Machine-learning estimates, not calculations

Within surrogate HSE06, the Li_Hf-Sr_Hf complex in monoclinic HfO2 is found to have an energy gain upon Li_Hf(-1) + Sr_Hf(0) → Li_Hf–Sr_Hf(-1) of 1.85 eV.